Surrogate-model predictions

{"formula": "Cmcm InVO4(011) on F-43m GaP(110)", "xc": "estimated r2SCAN+rVV10", "work per unit area to separate the interface into two free surfaces [J/m²]": 0.73}
{"formula": "LuN(100) (Fm-3m) on Ca₄Bi₂O(001) (I4/mmm)", "xc": "estimated r2SCAN+rVV10", "work per unit area to separate the interface into two free surfaces [J/m²]": 0.71}